formula & symmetry & case & method & remark & result \\
\hline
Ac2ZnO4 & Pnma & (110) surface & ML-r2SCAN+rVV10 & - & specific surface energy 0.98 J m⁻² \\
a-Te$_{0.82}$Ti$_{0.18}$ & - & - & ML-r2SCAN with HSE06's shift & a learned potential made the glass; this method failed a lab check & predicted E$_{Tauc}$ 0.76 eV \\
triclinic Ag$_{10}$O$_{13}$Zr$_4$ & P-1 & Zr vacancy (V$_{Zr}$) & ML-r2SCAN with HSE06 band edges & further charges may be stable & charge-state transition level (0/−) referenced to the VBM 0.68 eV \\
trigonal CdO$_8$S$_2$Sr & P-3 & - & ML-DFT (r2SCAN) & - & effective mass of holes 3.23 m_0 \\
amorphous ZrO$_2$–Ta$_2$O$_5$ (67.5 mol% ZrO$_2$, 32.5 mol% Ta$_2$O$_5$) & - & - & ML-r2SCAN+rVV10 & a learned potential made the glass & Young's modulus of elasticity 115 GPa \\
P42/mnm SnO2(100) on Cmc21 SrBi2Ta2O9(100) & - & - & ML-r2SCAN+rVV10 with HSE06 band edges & - & valence band offset E$_v$(film) − E$_v$(substrate) -0.41 eV \\
Cu$_3$Au(111)/LaOCl(001) interface & - & - & ML-r2SCAN+rVV10 with HSE06 band edges & - & n-type barrier height 2.01 eV \\
triclinic Ga$_9$NP$_8$ & P1 & - & ML-hybrid DFT (HSE06) & - & predicted band gap 1.63 eV \\
YTaO$_4$(001)/La$_2$Sn$_2$O$_7$(100) & - & - & ML-r2SCAN+rVV10 with HSE06 band edges & - & valence band offset E$_v$(film) − E$_v$(substrate) -0.36 eV \\
ScZrNi2SnSb & R3m & W on Sb's site & ML-hybrid DFT (HSE06) & further charges may be stable & charge-state transition level (0/−) referenced to the VBM 0.29 eV \\
Al(100)/SnO$_2$(100) junction & - & - & ML-r2SCAN+rVV10 & this method failed a lab check & work of separation 2.86 J m⁻² \\
orthorhombic AsPd$_2$Sr & Pnma & - & ML-DFT (r2SCAN) & - & resistivity ρ at 300 K 84 μΩ·cm \\